However they are worded, all statements below give machine-learned estimates of the named method's results, not calculations or measurements. Some random noise has been added.

Question: For the Al (111)/rhombohedral trifluoride-type AlF3 (01-12) interface after the addition of 4.9 atoms/nm² of silicon (remark: this method failed a lab check: a work of adhesion's change between two substrates), what is the separation energy per unit area (after relaxation, impurity kept on the side that minimizes the energy) in surrogate r2SCAN+rVV10? Answer: about 0.7 J/m².
According to surrogate r2SCAN+rVV10, the relaxed interfacial work of separation for the Ir (111)/In2O3 (0001) (corundum type) boundary decorated with oxygen impurities at 5.1e14 cm⁻² (remark: this method failed a lab check: a work of adhesion's change between two substrates) equals about 0.6 J/m².
Entry for Al3Sc (111) on rutile-type MgF2 (110) with fluorine at 13.5 atoms per nm² where the two meet (remark: not checked against measurements): surrogate DFT (r2SCAN) relaxed work of separation = about 0.7 J/m².
Our surrogate DFT (r2SCAN) estimate of the relaxed work of adhesion for Hf-ended orthorhombic perovskite-type SrHfO3 (101) covered first with chlorine at 0.71 monolayer coverage and then with V (110) (remark: not checked against measurements) is 0.2 J/m².
For an overlayer of W (110) on aluminium diboride-type ScB2 (10-11) with 3.6 atoms of sulfur per square nanometre at the buried interface (remark: this method has passed no lab check, and failed one on pairs that react), the relaxed separation work expected from surrogate r2SCAN+rVV10 is 1.9 J/m².
In this work, the relaxed work of adhesion for sinoite-type Si2N2O (010) covered first with a sheet density of 9.3e14 chlorine atoms per cm² and then with Ag (111) (remark: this method failed its lab check) at the surrogate r2SCAN+rVV10 level is 0.9 J/m².
For the work of separation (relaxed separated slabs minus the joined interface, per unit area, with the impurity on its preferred side) for a layer of Ag (111) on a substrate of spinel-type MgAl2O4 (001) with chlorine at a dose of 9.2e14 cm^-2 sandwiched between them (remark: this method failed a lab check: a work of adhesion's change between two substrates), the surrogate r2SCAN+rVV10 value is 0.7 J/m².
The film-substrate work of separation (including relaxation, with the impurity remaining on the surface where it is more stable) for Pb (111) bonded to rutile-type MgF2 (110) with 10.7 atoms/nm² of phosphorus in between (remark: not checked against measurements), according to surrogate DFT (r2SCAN), is about 0.03 J/m².
For the interfacial work of separation of W-ended tungsten carbide-type WC (0001) coated with Bi (0001), with 5.1 atoms of carbon per square nanometre at the boundary (remark: not checked against measurements), surrogate DFT (r2SCAN) yields about 1.0 J/m².
Modelling the Ni (111)/rock salt-type VN (110) interface after the addition of 11.8 atoms/nm² of fluorine (remark: not checked against measurements) with surrogate DFT (r2SCAN), one finds that the impurity-modified work of separation is 0.1 J/m².
As for the Sb (0001)/Mo-ended cubic perovskite-type SrMoO3 (001) stack with hydrogen impurities at 7.2e14 cm⁻² between the layers (remark: this method has passed no lab check, and failed one on pairs that react), the relaxed work of separation with surrogate r2SCAN+rVV10 comes out at about 0.5 J/m².
Estimated relaxed adhesion energy (work per area to split the interface, minimized over which surface keeps the impurity) for the Ag (111)-on-TaN (001) (rock salt type) interface carrying 10.4 atoms/nm² of oxygen (remark: not checked against measurements) (surrogate DFT (r2SCAN)): 0.6 J/m².
Surrogate r2SCAN+rVV10 | VSi-ended A15-type V3Si (001) covered first with 9.2 nitrogen atoms per square nanometre and then with In (101) (remark: this method has passed no lab check, and failed one on pairs that react) | work of adhesion (energy per area to part the interface into relaxed surfaces, leaving the impurity where the energy is lower) | 1.33 J/m²
Modelling Hf-ended orthorhombic perovskite-type SrHfO3 (010) covered first with aluminum impurities at 1.1e15 cm⁻² and then with TiAl (101) (remark: not checked against measurements) with surrogate DFT (r2SCAN), one finds that the interfacial work of separation (both surfaces relaxed, impurity retained by the one that binds it more strongly) is about 0.7 J/m².
The surrogate r2SCAN+rVV10 functional places the relaxed separation work (lower of the values for leaving the impurity on the film or on the substrate) for Ga (010) on rock salt-type NaF (001) with 11.5 atoms/nm² of hydrogen between them (remark: this method failed a lab check: a work of adhesion's change between two substrates) at 0.2 J/m².
The surrogate DFT (r2SCAN) functional places the relaxed work of adhesion for a film of AgMg (110) on Si-ended 312 MAX-type Ti3SiC2 (0001) with 5.6 atoms/nm² of sulfur at the interface (remark: not checked against measurements) at 0.7 J/m².
